# Neural-network predictions for known or invented materials (not simulated directly)

PbBaCs2Cl6 [P2_1/c] was studied in ML-r2SCAN+rVV10, where its CBM effective mass equals 1.0 mₑ.

Within ML-r2SCAN+rVV10, GeP3O4F23 [P1] is found to have a CBM effective mass of 23 mₑ.

Within ML-DFT (r2SCAN), Ba4Co4SbRh7F40 [P-1] is found to have a CBM effective mass of 15 mₑ.

Within ML-r2SCAN+U, MoTiNiO6 [P1] is found to have a CBM effective mass of 5 mₑ.